Estimated by a model fitted to DFT

{"formula": "I4/m Ba2CaWO6(001) on R-3m CuAlO2(01-12)", "xc": "surrogate r2SCAN+rVV10", "work of interfacial separation [J/m^2]": 1.58}
{"formula": "cubic SrF₂(110) on top of half-Heusler NbFeSb(110)", "xc": "surrogate r2SCAN+rVV10", "work of interfacial separation [J/m^2]": 0.93}
{"formula": "Au(111)/VN(001) (rock salt structure)", "xc": "surrogate r2SCAN+rVV10", "remark": "this method has passed no lab check, and failed one on pairs that react", "work of separation (WoS) [J/m^2]": 1.51}
{"formula": "trigonal Ti₂O(0001) on top of tetragonal Cu₂HgSiTe₄(001)", "xc": "surrogate r2SCAN+rVV10", "remark": "this method failed a lab check: work of separation", "work of interfacial separation [J/m^2]": 2.65}
{"formula": "orthorhombic Fe₃C(010) on top of cubic ScAl₃(111)", "xc": "surrogate r2SCAN+rVV10", "work of interfacial separation [J/m^2]": 3.48}
{"formula": "cubic LaPt₂(100) on top of hexagonal Nb₃Te₄(10-10)", "xc": "surrogate r2SCAN+rVV10", "work of interfacial separation [J/m^2]": 1.79}
{"formula": "R-3m SrCN2(11-20) on Pmc21 ScAlN2(110) [wurtzite (10-10)]", "xc": "surrogate r2SCAN+rVV10", "work of interfacial separation [J/m^2]": 1.33}
{"formula": "I4/mmm In(101) on R-3m Bi2Se3(0001)", "xc": "surrogate r2SCAN+rVV10", "remark": "this method failed a lab check: work of separation", "work of interfacial separation [J/m^2]": 0.45}